# Neural-network predictions for real and hypothetical materials (not simulated directly)

| crystal | symmetry | case | functional | remark | result |
|---|---|---|---|---|---|
| K3La3PuO8 | R-3m, rhombohedral | - | ML-hybrid DFT (HSE06) | - | predicted band gap 3.27 eV |
| Y6AlSe2S3(131) surface | C2/m, monoclinic | - | ML-r²SCAN+rVV10 | - | surface energy 0.84 J/m² |
| BeSnAsP | I212121, orthorhombic | Sb atom occupying a Sn lattice site (Sb(Sn)) | ML-hybrid DFT (HSE06) | further charges may be stable | transition level above valence band (0/-1) 1.35 eV |
| BaAgIn3 | I4mm, tetragonal | - | ML-DFT (r2SCAN) | - | predicted band gap 0.00 eV |
| Ac2Tb15Sc3Se12S18 | Ia-3 | - | ML-GW (G0W0 from r²SCAN) | 4f levels left out | predicted band gap 3.16 eV |
| Tb2BCo3(01-15) surface | R-3m, rhombohedral | - | ML-DFT (r2SCAN) | - | work function 3.28 eV |
| Cu3In2 | P-3m1, trigonal | - | ML-DFT (r2SCAN) | - | shear modulus 35.5 GPa |
| Y4RhFe3 | Cmcm, orthorhombic | - | ML-DFT (r2SCAN) | - | formation energy -0.13 eV per atom |
| Gd2MgVO6 | P21/c, monoclinic | - | ML-r²SCAN+U and HSE06 | - | static dielectric constant 22.5 |
| Ho(0001) (P63/mmc)/SmRh(111) (Pm-3m) junction | - | - | ML-r²SCAN+rVV10 | this method failed a lab check | work of separation 3.31 J/m² |
| Rb2Nb3F9 | C2/m, monoclinic | - | ML-r²SCAN+rVV10 | - | predicted band gap 1.56 eV |
| V3Os3N4(20-25) surface | R-3c, rhombohedral | - | ML-DFT (r2SCAN) | - | surface energy 2.30 J/m² |
| melt-quenched amorphous 89Al2O3-11Sc2O3 (mol%) | - | - | an ML model of a learned potential | - | density 3.04 g/cm³ |
| CrPd6Ir2 | C2/m, monoclinic | - | ML-DFT (r2SCAN) | - | formation energy -0.01 eV per atom |
| Sn4Bi2Se3S4 | C2/c, monoclinic | missing S atom (v(S)) | ML-DD-RSH-CAM | further charges may be stable | transition level above valence band (+1/0) 0.50 eV |
| HfGeTe4(010) (Cmc21) on top of TiS3(001) (P21/m) | - | - | ML-r²SCAN+rVV10 with HSE06 band edges | - | valence offset (film less substrate) 0.82 eV |